| Formula | Space group | Case | Theory | Work function [eV] |
|---|---|---|---|---|
| KBa<sub>4</sub>O<sub>5</sub> | P2/m | (110)-oriented surface | ML-r²SCAN+rVV10 | 3.29 |
| Y<sub>12</sub>Co<sub>5</sub>Ag | Immm | (017)-oriented surface | ML-DFT-r2SCAN | 3.11 |
| Ba<sub>2</sub>BiZnO<sub>5</sub> | Cmc2<sub>1</sub> | (100)-oriented surface | ML-DFT-r2SCAN | 3.79 |
| Te<sub>4</sub>H<sub>6</sub>SeS | P6<sub>3</sub>/mmc | (11-28)-oriented surface | ML-DFT-PBEsol | 4.59 |
| Sr<sub>2</sub>ScSn<sub>5</sub>Pt | P1 | (1-10)-oriented surface | ML-DFT-r2SCAN | 3.67 |
| YMgSn<sub>2</sub> | P4/mmm | (113)-oriented surface | ML-DFT-r2SCAN | 3.79 |
| NbCuSi | Pnma | (100)-oriented surface | ML-DFT-r2SCAN | 4.16 |
| YPt<sub>2</sub>Sn | P2<sub>1</sub>/m | (010)-oriented surface | ML-DFT-r2SCAN | 4.06 |
| Ba<sub>5</sub>PdN | C2/c | (100)-oriented surface | ML-DFT-r2SCAN | 2.37 |
| FeCo<sub>4</sub>Ge | Cmme | (110)-oriented surface | ML-DFT-r2SCAN | 4.60 |
| Fe<sub>3</sub>As<sub>4</sub> | C2/m | (110)-oriented surface | ML-DFT-r2SCAN | 4.93 |
| ZnFe<sub>7</sub>Ge<sub>4</sub>Rh<sub>2</sub>Pb<sub>2</sub> | R-3 | (21-34)-oriented surface | ML-DFT-r2SCAN | 4.31 |
| ZrPtAuZn | Cm | (010)-oriented surface | ML-DFT-r2SCAN | 4.34 |
| ScMgPt | Cmcm | (131)-oriented surface | ML-DFT-r2SCAN | 3.74 |
| Cs<sub>2</sub>AuZn<sub>2</sub> | P3m1 | (0001)-oriented surface | ML-DFT-r2SCAN | 1.85 |
| MgAu<sub>2</sub>In | Pmmn | (010)-oriented surface | ML-DFT-r2SCAN | 4.30 |